Surrogate-model predictions

At the ML-predicted r2SCAN+rVV10 level, tetragonal CdZnTe2(100) [zincblende (110)] with an orthorhombic CaBr2(010) overlayer shows an ideal work of separation (W_sep) of 0.64 J/m2.